Machine-learning estimates, not calculations

## C2/c LaNbO4(110) on Pbca ZnSb(001)
surrogate r2SCAN+rVV10 results
W_sep: 0.4 J/m^2

## TaN(11-20) (P-62m) on top of SrN6(001) (Fddd)
surrogate r2SCAN+rVV10 results
remark: this method failed a lab check: work of separation
W_sep: 0.59 J/m^2

## Pm-3m NiAl(110) on P-3m1 Pr2O2S(01-11)
surrogate r2SCAN+rVV10 results
remark: this method failed a lab check: work of separation
W_sep: 0.99 J/m^2

## Be(10-11) (P6_3/mmc) on top of MgI2(0001) (P-3m1)
surrogate r2SCAN+rVV10 results
remark: this method failed a lab check: work of separation
W_sep: 0.21 J/m^2

## Nb5Te4(100) (I4/m) on top of Cu(100) (Fm-3m)
surrogate r2SCAN+rVV10 results
W_sep: 0.91 J/m^2

## Co2Si(001) (Pnma) on top of Nb(100) (Im-3m)
surrogate r2SCAN+rVV10 results
W_sep: 4.44 J/m^2

## Pnma TiB(001) on C2/m Sc2Si2O7(010)
surrogate r2SCAN+rVV10 results
remark: this method failed a lab check: work of separation
W_sep: 2.2 J/m^2

## MoN-terminated MoN(11−20) (δ-MoN structure)–Y(0001) interface
surrogate r2SCAN+rVV10 results
remark: this method has passed no lab check, and failed one on pairs that react
W_sep: 3.5 J/m^2